Calculated results with some random noise added

compound & system & method & migration barrier in all three dimensions [eV] \\
\hline
zinc-blende indium phosphide & diffusion of interstitial Ar, q = 0 & approximate r2SCAN meta-GGA & 0.56 \\